Machine-learning estimates, not calculations

wurtzite ZnO (P6_3mc, #186), diffusion of O-site Si via O vacancies, q=0 by surrogate r2SCAN => migration barrier 2.31 eV